crystal & symmetry & case & method & remark & result \\
\hline
Pt(110)/SnO monolayer & - & - & ML-r2SCAN+rVV10 with HSE06 band edges & this method failed a lab check & Schottky barrier to the conduction band 2.16 eV \\
orthorhombic ordered CdSe$_{0.75}$Te$_{0.25}$ & Pmm2 & - & ML-r2SCAN+rVV10 & - & Tr(κ$_L$)/3 of the isotopically pure material at 300 K (BTE, r2SCAN functional) 3.5 W/m·K \\
orthorhombic Sc$_2$Y$_3$La$_3$Se$_8$ & Cmmm & - & ML-r2SCAN & - & bulk modulus 79 GPa \\
a-Sb$_{0.14}$Te$_{0.27}$S$_{0.59}$ & - & - & ML-r2SCAN with HSE06's shift & a learned potential made the glass; this method failed a lab check & estimated Tauc gap energy E$_T$ 1.00 eV \\
orthorhombic VNaCs$_2$O$_4$ & Cmc2$_1$ & (010)-oriented surface, from the bulk band edges & ML-HSE06 & - & E$_{vac}$ − E$_{VBM}$ 4.87 eV \\
Ca0.5Pb0.5HfO3/PbZrO3 on SrHfO3(001) & - & - & an ML model of a dielectric-dependent hybrid + spin-orbit coupling & this method failed a lab check & valence-band offset (Ca$_{0.5}$Pb$_{0.5}$HfO$_3$ minus PbZrO$_3$) 0.14 eV \\
Mo2SO3 & P21/c & (11-2) surface, from the bulk band edges & ML-r2SCAN & - & E$_{vac}$ − E$_{VBM}$ 5.36 eV \\
interface between Sb(0001) and Li$_2$O(111) & - & - & ML-r2SCAN+rVV10 with HSE06 band edges & - & Schottky barrier to the conduction band 5.43 eV \\
monoclinic Sn$_3$S$_4$ & C2/m & - & ML-r2SCAN+rVV10 & - & CBM effective mass 0.31 m_0 \\
amorphous SiO$_2$/HfO$_2$ with a mixed-oxide dipole layer (75% Y, 25% Eu) & - & - & ML-r2SCAN & a learned potential made the glass; this method failed a lab check; the HfO2 is largely crystalline & V$_t$ shift -0.406 V \\
KTaO$_3$/SrHfO$_3$ heterostructure on BaTiO$_3$(001) & - & - & an ML model of a dielectric-dependent hybrid + spin-orbit coupling & this method failed a lab check & conduction-band offset (SrHfO$_3$ minus KTaO$_3$) 2.39 eV \\
RuAsSe & Cc & (021) surface, from the bulk band edges & ML-r2SCAN & - & E$_{vac}$ − E$_{VBM}$ 5.26 eV \\
a-Ga$_{0.1}$Ge$_{0.19}$Sb$_{0.19}$Te$_{0.1}$Se$_{0.42}$ & - & - & an ML model of a learned potential & - & density 5.08 g/cc \\
HgZr4N3 & R-3m & (20-25) surface & ML-r2SCAN & - & E$_{surf}$ 1.72 J m⁻² \\
MgTi5NO8 & Amm2 & - & ML-r2SCAN & - & Drude plasma energy ħΩ_p 1.70 eV \\
tetragonal ordered ZnSn$_{0.5}$Si$_{0.5}$As$_2$ & I$\bar{4}$ & T/K = 300 & ML-r2SCAN & - & lattice contribution to thermal conductivity in the isotopically pure limit 16.0 W/m·K \\
rhombohedral WMo$_3$ScBa$_2$O$_{11}$ & R$\bar{3}$m & - & ML-HSE06 & - & electronic contribution to the dielectric constant 5.34 \\
Ti$_3$InN(111)/V$_3$B$_4$(001) & - & - & ML-r2SCAN+rVV10 & this method failed a lab check & W$_{sep}$ 4.78 J m⁻² \\
a-Nb$_{0.62}$Si$_{0.28}$La$_{0.1}$O$_{2.26}$ & - & - & ML-r2SCAN+rVV10 & a learned potential made the glass & density 3.97 g/cc \\
CaP2O2F8 & P21 & at 300 K & ML-r2SCAN+rVV10 & - & lattice contribution to thermal conductivity in the isotopically pure limit 0.96 W/m·K \\
orthorhombic TiAs$_2$ & Fddd & - & ML-r2SCAN & - & bulk modulus 114 GPa \\
monoclinic Ti$_4$Ag$_2$O$_9$ & C2/m & hydrogen at an interstitial site & ML-HSE06 & further charges may be stable & (0/-) thermodynamic transition level above the valence band edge 3.00 eV \\
Ti3Co2Pd2Sb4 & Pm & - & ML-r2SCAN & - & bulk modulus 116 GPa \\
Si(111) with a Cu$_2$Sb overlayer, with H segregation & - & - & ML-r2SCAN & - & specific interface energy γ$_i$ 0.49 J m⁻² \\